Neither calculated nor measured, every value below is a machine-learned model's estimate of what the named method would find. Some random noise has been added.

In this work, the interface segregation energy (lowest-energy interface site minus semiconductor bulk site) for an interstitial Zr atom located at the SiGe(110)/VIr₃ boundary (remark: an idealized interface) at the surrogate r2SCAN level is -1.8 eV.
This section concerns the Nb_i defect where La₅Si₃ meets Si(100) (remark: an idealized interface), whose segregation energy (best interface site versus semiconductor bulk, negative values favour pile-up) in surrogate r2SCAN is -1.3 eV.
This section concerns Na on Ge's site next to interstitial O in rutile GeO2 (P42/mnm), whose E_b (neutral defects, positive if bound) in surrogate HSE06 is 1.6 eV.
Surrogate HSE06 predicts the association energy (neutral defects, isolated defects minus complex) for the V_Zr-C_O complex in zirconium orthosilicate (I41/amd, tetragonal) to be 6.2 eV.
For Al on a host lattice site at the interface that Ge(110) forms with ScSi (remark: an idealized interface), the surrogate r2SCAN segregation energy (energy change on moving the dopant from inside the semiconductor to its most stable interface site) is about -0.6 eV.
For the Al-on-Si substitution located at the Si(110)/FeCo₂Si (Heusler type) boundary (remark: an idealized interface), the surrogate r2SCAN segregation energy (minimum dopant energy over interface sites minus its energy within the semiconductor) is -1.43 eV.
What does surrogate HSE06 give for the binding energy E_b (energy cost of separating the pair) for neutral pair from neutral constituents of the F_{Ge}-Pd_{i} associate in zinc-blende Si0.5Ge0.5 (an ordered alloy)? 2.81 eV.
Method: surrogate r2SCAN+rVV10; property: relaxed work of adhesion; structure: the Rh(001)/HfO₂(100) (polar orthorhombic hafnia structure) boundary decorated with H at a coverage of 1/2 ML (remark: this method failed a lab check: a work of adhesion's change between two substrates); value: 1.3 J m-2.
Entry for F_O-Fe_i in sinoite (Si2N2O): surrogate HSE06 pair binding energy for neutral pair from neutral constituents (energy cost of separating the pair) = 1.51 eV.
When the Bi(0001)/LaScO₃(010) (orthorhombic perovskite type) interface after the addition of 1.3e15 O atoms per square centimetre (remark: this method failed a lab check: a work of adhesion's change between two substrates) is treated with surrogate r2SCAN+rVV10, the relaxed film-substrate work of separation is 1.5 J m-2.
Surrogate HSE06 binding energy (positive if they attract) (between neutral defects) for interstitial Co complexed with substitutional Ti (Co_i–Ti_Si) in Si: 0.9 eV.
Within surrogate HSE06, the total association energy (energy released when the vacancy and all dopants come together, all species neutral) for the Bi3BV complex in diamond-cubic Ge (Fd-3m) comes to 5.18 eV.
